Surrogate-model predictions

formula  symmetry  case  functional  remark  result
diamond cubic Si  -  Co_i–Co_i center  surrogate HSE  -  binding energy (Co_i[0] + Co_i[+] → (Co_i–Co_i)[+], positive = bound) 0.2 eV
HfZrO4  Pc  Ta on Hf's site next to interstitial Co, an ordered alloy  surrogate HSE  shallow levels aren't counted  (2-/3-) thermodynamic transition level above the valence band edge 5.12 eV
4H-SiC  P6_3mc, No. 186  Bi_Si–V_C center  estimated HSE  shallow levels aren't counted  (0/-) thermodynamic transition level above the valence band edge 2.05 eV
zincblende GaAs  F-43m, No. 216  W_i migration, +1 charge state  surrogate HSE  -  migration barrier 1.25 eV
cubic InP  F-43m, No. 216  Ge_In–P_In center  estimated HSE  -  binding energy (p-type limit, EF = Ev, positive = bound) -0.54 eV
beta-Ga2O3  C2/m  Sc on Ga's site next to interstitial Be  ML-estimated HSE  shallow levels aren't counted  (2+/0) thermodynamic transition level above the valence band edge 4 eV
m-HfO2  -  Be_Hf–Ni_i center  surrogate HSE  -  binding energy (Fermi level at the host's own trapped hole's level, positive = bound) 0.58 eV
C  Fd-3m  interstitial Cr next to interstitial H  ML-estimated HSE  -  binding energy (Cr_i[2+] + H_i[0] → (Cr_i–H_i)[2+], positive = bound) 1.56 eV
rutile GeO2  -  Ga_Ge–Ga_O center  ML-predicted HSE  shallow levels aren't counted  (-/2-) thermodynamic transition level above the valence band edge 3.35 eV
bulk 2H-WS2  P6_3/mmc, No. 194  Hf_i migration, +2 charge state  ML-estimated r²SCAN  -  migration barrier 1.6 eV
SrTiO3  I4/mcm  Mo migration by the interstitial mechanism, tetragonal, charge +4  estimated r²SCAN  -  migration barrier 2.45 eV
zincblende GaSb  F-43m, No. 216  Cu_Ga–N_i center  surrogate HSE  shallow levels aren't counted  (-/3-) thermodynamic transition level above the valence band edge 0.76 eV
h-BN  P63/mmc  Hf on B's site next to Ti on B's site  surrogate HSE  shallow levels aren't counted  (0/-) thermodynamic transition level above the valence band edge 4.59 eV
monoclinic ZrO2  -  Sc_Zr–Mn_i center  surrogate HSE  shallow levels aren't counted  (2+/+) thermodynamic transition level above the valence band edge 2.19 eV
rhombohedral YOF  R-3m, No. 166  As_i migration, +3 charge state  estimated r²SCAN  -  migration barrier 1.87 eV
tetragonal SnO  P4/nmm, No. 129  Ti_i migration, +4 charge state  surrogate r²SCAN  -  migration barrier 1.04 eV
wurtzite AlN  -  Al_i–N_i center  ML-HSE  -  binding energy (Al_i[3+] + N_i[0] → (Al_i–N_i)[3+], positive = bound) 1.18 eV
zincblende CdTe  -  In_Cd–Sn_Cd center  estimated HSE  -  binding energy (n-type limit, EF = Ec, positive = bound) 0.15 eV
zincblende ZnTe  -  Cu_Zn–V_Zn center  surrogate HSE  shallow levels aren't counted  (-/2-) thermodynamic transition level below the conduction band edge 1.63 eV
wurtzite ZnO  P6_3mc, No. 186  Cu_Zn–P_Zn center  ML-predicted HSE  -  binding energy (neutral pair from neutral constituents, positive = bound) 0.76 eV
hexagonal La2O3  P-3m1  Ni on La's site next to S on O's site  ML-HSE  -  binding energy (neutral pair from neutral constituents, positive = bound) 1.71 eV
β-Si3N4  P63/m  In on Si's site next to P on Si's site  surrogate HSE  shallow levels aren't counted  (2-/4-) thermodynamic transition level above the valence band edge 5.54 eV
Al2O3  C2/m  Ru migration by the interstitial mechanism, θ-phase, charge +2  estimated r²SCAN  -  migration barrier 1.13 eV
garnet Y3Al5O12  Ia-3d, No. 230  B_i migration, -1 charge state  ML-estimated HSE  -  migration barrier 1.26 eV